HfRh6Te (space group P4/mmm) by ML-DFT-r2SCAN => hyperbolic window width 0.000 eV
Ba2CaMg (space group P4/mmm) by ML-DFT-r2SCAN => hyperbolic window width 0.000 eV
La2Mg4CrAg (space group Amm2) by ML-DFT-r2SCAN => hyperbolic window width 0.000 eV
CoRuZnGa (space group I-4m2) by ML-DFT-r2SCAN => hyperbolic window width 0.000 eV
Mo3Rh2Pd3 (space group Pmmm) by ML-DFT-r2SCAN => hyperbolic window width 0.000 eV
Zr2Sb (space group I4/mmm) by ML-DFT-r2SCAN => hyperbolic window width 0.000 eV
Sr2Mg4IrAu (space group P4/n) by ML-DFT-r2SCAN => hyperbolic window width 0.000 eV
Y8Sn3S4Se (space group R-3m) by ML-r2SCAN+rVV10 => hyperbolic window width 0.000 eV
Y4BiTeSe2 (space group P2/m) by ML-r2SCAN+rVV10 => hyperbolic window width 0.031 eV
CoAg8WAu6 (space group P4/mmm) by ML-DFT-r2SCAN => hyperbolic window width 0.000 eV
MgRh2Ir (space group Cmmm) by ML-DFT-r2SCAN => hyperbolic window width 0.000 eV
Zr2Ni8Ga (space group C2/m) by ML-DFT-r2SCAN => hyperbolic window width 0.000 eV
YInFe (space group P63/mmc) by ML-DFT-r2SCAN => hyperbolic window width 0.000 eV
YCrGa (space group Pnma) by ML-DFT-r2SCAN => hyperbolic window width 0.000 eV
TiMo3Ga2C2 (space group P3m1) by ML-DFT-r2SCAN => hyperbolic window width 0.000 eV
HfVTi (space group I4mm) by ML-DFT-r2SCAN => hyperbolic window width 0.000 eV
Sc2AgAu2 (space group P4/mbm) by ML-DFT-r2SCAN => hyperbolic window width 0.000 eV
CuHgSe2 (space group P21/c) by ML-r2SCAN+rVV10 => hyperbolic window width 0.155 eV
TbIr3N2 (space group P6/mmm) by ML-DFT-r2SCAN => hyperbolic window width 0.000 eV
TiV2Ni2Pt6W (space group Pmm2) by ML-DFT-r2SCAN => hyperbolic window width 0.000 eV
Ti2InN MAX phase by ML-DFT-r2SCAN => hyperbolic window width 0.000 eV
Sc2TcPt (space group P4/mmm) by ML-DFT-r2SCAN => hyperbolic window width 0.000 eV
In4SiNi2W4C2 (space group Pmmm) by ML-DFT-r2SCAN => hyperbolic window width 0.000 eV
Al3Pd2 (space group P4/mbm) by ML-DFT-r2SCAN => hyperbolic window width 0.000 eV
Fe4MgRh4 (space group I4/mmm) by ML-DFT-r2SCAN => hyperbolic window width 0.000 eV
SrPtMnGe2 (space group I4mm) by ML-DFT-r2SCAN => hyperbolic window width 0.000 eV
Sr2Ni3MgAs4 (space group P-4m2) by ML-DFT-r2SCAN => hyperbolic window width 0.000 eV
La6Al12PdRh (space group Cm) by ML-DFT-r2SCAN => hyperbolic window width 0.000 eV
LaSnBi (space group Cmcm) by ML-r2SCAN+rVV10 => hyperbolic window width 0.006 eV
YbMgPt (space group Pnma) by ML-DFT-r2SCAN => hyperbolic window width 0.000 eV
Hf4VMn5 (space group P4/mmm) by ML-DFT-r2SCAN => hyperbolic window width 0.000 eV
Sc3Ga3TiS8 (space group Cmc21) by ML-DFT-r2SCAN => hyperbolic window width 0.004 eV